Predictions of a model fitted to DFT (not calculations)

monoclinic Au2SbS2 [C2/m, No. 12]
functional: ML-r2SCAN+rVV10
remark: without LO-TO splitting
top zone-centre optical mode: 377 1/cm

KMgCl3·6H2O [C2/c]
functional: ML-DFT-r2SCAN
remark: without LO-TO splitting
top zone-centre optical mode: 3719 1/cm

monoclinic Be2MgTe3 [Cc, No. 9]
functional: ML-r2SCANh
remark: without LO-TO splitting
top zone-centre optical mode: 467 1/cm

monoclinic B2P4O13 [C2/c, No. 15]
functional: ML-DFT-r2SCAN
remark: without LO-TO splitting
top zone-centre optical mode: 1423 1/cm

Mn3Sn [Cmcm]
functional: ML-DFT-r2SCAN
remark: without LO-TO splitting
top zone-centre optical mode: 228 1/cm

monoclinic MgCuNiSiS4 [Pc, No. 7]
functional: ML-DFT-r2SCAN
remark: without LO-TO splitting
top zone-centre optical mode: 523 1/cm

tetragonal Ru4ScAs2 [P42/mnm, No. 136]
functional: ML-DFT-r2SCAN
remark: without LO-TO splitting
top zone-centre optical mode: 297 1/cm

Mg3Cr2Zr3O12 [Ia-3d]
functional: ML-r2SCAN+U
remark: without LO-TO splitting
top zone-centre optical mode: 791 1/cm

monoclinic Cd5B3Te9Cl [Cm, No. 8]
functional: ML-DFT-r2SCAN
remark: without LO-TO splitting
top zone-centre optical mode: 765 1/cm

trigonal Bi2Na2Rb3Fr [P3m1, No. 156]
functional: ML-r2SCAN+rVV10
remark: without LO-TO splitting
top zone-centre optical mode: 153 1/cm

Tb2Ti2Se3IClO3 [R3]
functional: ML-DFT-r2SCAN
remark: without LO-TO splitting
top zone-centre optical mode: 624 1/cm

rhombohedral ZnCaAg2Cl4 [R-3m, No. 166]
functional: ML-DFT-r2SCAN
remark: without LO-TO splitting
top zone-centre optical mode: 279 1/cm

tetragonal BeZn2MgTe4 [I-4, No. 82]
functional: ML-DFT-r2SCAN
remark: without LO-TO splitting
top zone-centre optical mode: 413 1/cm

LaAgW2O8 [C2/m]
functional: ML-DFT-r2SCAN
remark: without LO-TO splitting
top zone-centre optical mode: 928 1/cm

triclinic MnVO4·5H2O [P-1, No. 2]
functional: ML-r2SCAN+U+rVV10
remark: without LO-TO splitting
top zone-centre optical mode: 3745 1/cm

monoclinic Zn2Si3O8 [C2/m, No. 12]
functional: ML-r2SCAN+U
remark: without LO-TO splitting
top zone-centre optical mode: 887 1/cm

orthorhombic VNbHf2B4 [Amm2, No. 38]
functional: ML-DFT-r2SCAN
remark: without LO-TO splitting
top zone-centre optical mode: 699 1/cm

YI3 [R-3]
functional: ML-r2SCAN+rVV10
remark: without LO-TO splitting
top zone-centre optical mode: 187 1/cm

K3Ca3MnAl7F33 [P-1]
functional: ML-r2SCAN+U
remark: without LO-TO splitting
top zone-centre optical mode: 734 1/cm

monoclinic thallium oxyfluoride (TlOF) [P21/c, No. 14]
functional: ML-DFT-r2SCAN
remark: without LO-TO splitting
top zone-centre optical mode: 588 1/cm

tetragonal Ni2WTi3 [P4/mmm, No. 123]
functional: ML-DFT-r2SCAN
remark: without LO-TO splitting
top zone-centre optical mode: 307 1/cm

triclinic AlNaSeOCl4 [P-1, No. 2]
functional: ML-r2SCAN+rVV10
remark: without LO-TO splitting
top zone-centre optical mode: 1012 1/cm

monoclinic VRh11O18 [Pc, No. 7]
functional: ML-r2SCAN+U
remark: without LO-TO splitting
top zone-centre optical mode: 676 1/cm

triclinic Ir3FeAl2Ba3O16 [P-1, No. 2]
functional: ML-DFT-r2SCAN
remark: without LO-TO splitting
top zone-centre optical mode: 776 1/cm

K2Zn(SO4)2·6H2O Tutton salt
functional: ML-DFT-r2SCAN
remark: without LO-TO splitting
top zone-centre optical mode: 3649 1/cm

ZnSn2Cl6 [P21/c]
functional: ML-DFT-r2SCAN
remark: without LO-TO splitting
top zone-centre optical mode: 294 1/cm

Sr6ZrO8 [Fm-3m]
functional: ML-DFT-r2SCAN
remark: without LO-TO splitting
top zone-centre optical mode: 554 1/cm

monoclinic Co2Si3Ag2Te11 [C2/m, No. 12]
functional: ML-r2SCAN+rVV10
remark: without LO-TO splitting
top zone-centre optical mode: 389 1/cm

CaCuO2 [I41/amd]
functional: ML-r2SCAN+U
remark: without LO-TO splitting
top zone-centre optical mode: 566 1/cm

PuNb12TlGa7P2O49 [P-1]
functional: ML-DFT-r2SCAN
remark: without LO-TO splitting
top zone-centre optical mode: 1011 1/cm

monoclinic MgTeSe4 [P2/m, No. 10]
functional: ML-r2SCAN+rVV10
remark: without LO-TO splitting
top zone-centre optical mode: 273 1/cm

monoclinic VTl2O4 [P21/m, No. 11]
functional: ML-r2SCAN+U
remark: without LO-TO splitting
top zone-centre optical mode: 882 1/cm